SrPt₄Sb₆ [C2/c] by ML-r2SCAN → formation energy per atom -0.7 eV atom⁻¹
zirconium carbide in contact with indium arsenide (100) by ML-r2SCAN → interface energy E_int 0.4 J m⁻²
zirconium [P6₃/mmc], Co as a dilute alloying solute by ML-r2SCAN → E_sol relative to the pure solute element 1.0 eV
C₁₄H₂₆CoO₆ [P-1] by ML-r2SCAN+rVV10 → bulk modulus 16 GPa
lithium iron nitride [Ibam], single Fe ↔ Li site swap, charge: 0 by ML-r2SCAN → energy cost of swapping two nearby atoms 1.4 eV
MgHCl [P4/nmm] by ML-r2SCAN (remark: without LO-TO splitting) → highest phonon wavenumber at q = 0 (without LO–TO splitting) 1304 cm-1
V3B2 on Ga2AsSb(001) by ML-r2SCAN with HSE06 band edges (remark: this method failed a lab check) → n-type barrier height 0.2 eV
Ni₂In₃ (10-10)/lead fluoride (111) stack by ML-r2SCAN+rVV10 (remark: this method failed a lab check) → work of interfacial separation 0.7 J m⁻²
Fd-3m LaRu2(100) on P4mm PbTiO3(210) by ML-r2SCAN+rVV10 (remark: this method failed a lab check) → work of interfacial separation 2.5 J m⁻²
AgGa₃As₂Se₂ [P-4m2] by ML-r2SCAN (remark: without LO-TO splitting) → highest phonon wavenumber at q = 0 (without LO–TO splitting) 272 cm-1
Pnma SrRuO3(010) on Pnma Ca2Si(001) by ML-r2SCAN+rVV10 with HSE06 band edges (remark: this method failed a lab check) → n-type barrier height 0.7 eV
Sn₄TeSe₇ [R3m], Va_Te migration, ion charge: 1, path: the easiest by ML-HSE06 on a learned potential's paths → barrier height for migration 1.4 eV
La5Rh4Zn [P4/mmm] by ML-r2SCAN → plasma frequency 3.5 eV
Co₂AlSi₂ (11-20)/Cu₃AsS₄ (010) stack by ML-r2SCAN+rVV10 (remark: this method failed a lab check) → work of interfacial separation 1.7 J m⁻²
Bi5O7I [P21/c] by ML-r2SCAN+rVV10 → hole effective mass 2.5 m0
Pb2Al3CrS8 [R-3m] by ML-r2SCAN → bulk modulus 73 GPa